A fitted model's guesses for real and hypothetical materials (not simulated directly)

amorphous Ti80Sr15La5 oxide was studied in ML-r2SCAN+rVV10 (remark: a learned potential made the glass), where its formation energy per atom equals -3.38 eV per atom.
amorphous Hf₀.₅₃Zr₀.₃₇Si₀.₁O₂ was studied in ML-r2SCAN+rVV10 (remark: a learned potential made the glass), where its formation energy per atom equals -3.63 eV per atom.
Within ML-r2SCAN+rVV10, amorphous aluminum lanthanum scandium silicon oxynitride (La/(Al+La+Sc+Si) = 0.2, Sc/(Al+La+Sc+Si) = 0.15, Si/(Al+La+Sc+Si) = 0.11, N/(N+O) = 0.4) (remark: a learned potential made the glass) is found to have a formation energy per atom of -2.58 eV per atom.
amorphous Hf₀.₆Zr₀.₁₇Y₀.₁₃Si₀.₁O₁.₉₄ was studied in ML-r2SCAN+rVV10 (remark: a learned potential made the glass), where its formation energy per atom equals -3.67 eV per atom.
amorphous Al52La48 oxynitride with 30% N was studied in ML-r2SCAN+rVV10 (remark: a learned potential made the glass), where its formation energy per atom equals -2.83 eV per atom.
amorphous Ti62Ca38 was studied in ML-r²SCAN (remark: a learned potential made the glass), where its formation energy per atom equals 0.27 eV per atom.
amorphous Ta₀.₅₉Ge₀.₂₇Zr₀.₁₄O₂.₂₉ was studied in ML-r2SCAN+rVV10 (remark: a learned potential made the glass), where its formation energy per atom equals -2.78 eV per atom.
amorphous Ge₀.₁₉As₀.₂₄Te₀.₂Se₀.₃₇ was studied in ML-r2SCAN+rVV10 (remark: a learned potential made the glass), where its formation energy per atom equals -0.04 eV per atom.
Within ML-r2SCAN+rVV10, amorphous W₀.₈₉Lu₀.₁₁O₂.₈₃ (remark: a learned potential made the glass) is found to have a formation energy per atom of -2.37 eV per atom.
Within ML-r2SCAN+rVV10, amorphous Si68Sr32 oxynitride with 10% N (remark: a learned potential made the glass) is found to have a formation energy per atom of -2.91 eV per atom.
amorphous Sn₀.₁₅Ge₀.₁₅Se₀.₇ was studied in ML-r2SCAN+rVV10 (remark: a learned potential made the glass), where its formation energy per atom equals -0.20 eV per atom.
Within ML-r²SCAN, Zr₀.₆₉Pb₀.₂₄B₀.₀₇ glass (remark: a learned potential made the glass) is found to have a formation energy per atom of -0.16 eV per atom.